Estimated by a model fitted to DFT

Calculations on the (N_O–Sc_Hf) defect complex in ferroelectric orthorhombic HfO2 with surrogate HSE06 yield an association energy (positive means attraction) for Fermi level at the host's own trapped hole's level of 0.59 eV.
With ML-predicted HSE06, we obtain for the (Ge_Hf–Fe_i) defect complex in ordered Hf0.5Zr0.5O2 (Pc, no. 7) (alloy with ordered site occupancy) an association energy (positive means attraction) for Ge_Hf× + Fe_i••• -> (Ge_Hf-Fe_i)••• of 0.77 eV.
Calculations on Sn on C's site next to interstitial Cu in 4H-SiC (P63mc) with ML-HSE06 yield an association energy (positive means attraction) for Sn_C• + Cu_i• -> (Sn_C-Cu_i)•• of 0.04 eV.
Calculations on the (Li_Ga–W_Ga) defect complex in gallium phosphide (GaP) with ML-estimated HSE06 yield an association energy (positive means attraction) for n-type limit, EF = Ec of -0.12 eV.
With surrogate HSE06, we obtain for the (Cd_Si–Y_Si) defect complex in α-quartz SiO2 (P3_221, no. 154) an association energy (positive means attraction) for neutral pair from neutral constituents of 1.83 eV.
With estimated HSE06, we obtain for the (Ag_B–Lu_B) defect complex in c-BN an association energy (positive means attraction) for Ag_B• + Lu_B• -> (Ag_B-Lu_B)•• of 0.88 eV.
Calculations on the (Ga_O–Zr_Ge) defect complex in α-quartz GeO2 with estimated HSE06 yield an association energy (positive means attraction) for Ga_O• + Zr_Ge× -> (Ga_O-Zr_Ge)• of 0.59 eV.
With surrogate HSE06, we obtain for the (C_Al–Mo_Al) defect complex in alpha-Al2O3 (R-3c, no. 167) an association energy (positive means attraction) for C_Al× + Mo_Al× -> (C_Al-Mo_Al)× of 1.63 eV.
With ML-estimated HSE06, we obtain for C on O's site next to a vacancy of Zr in monoclinic ZrO2 (P21/c) an association energy (positive means attraction) for C_O•••••• + Va_Zr′′ -> (C_O-Va_Zr)•••• of 6.32 eV.
Calculations on the (F_N–Li_i) defect complex in gallium nitride (GaN) with ML-predicted HSE06 yield an association energy (positive means attraction) for neutral pair from neutral constituents of 0.44 eV.
With ML-HSE06, we obtain for the (Zn_Sn–Cl_i) defect complex in romarchite (SnO) an association energy (positive means attraction) for Zn_Sn× + Cl_i′ -> (Zn_Sn-Cl_i)′ of 0.97 eV.
With estimated HSE06, we obtain for the (O_Si–Re_Si) defect complex in hafnon (HfSiO4) an association energy (positive means attraction) for O_Si′ + Re_Si• -> (O_Si-Re_Si)× of 1.25 eV.